Estimates for ideal, clean interfaces

orthorhombic LaOS(110)/tetragonal Bi₂O₂Te(112)
functional: ML-predicted r²SCAN+rVV10
work of separation: 1.7 J/m²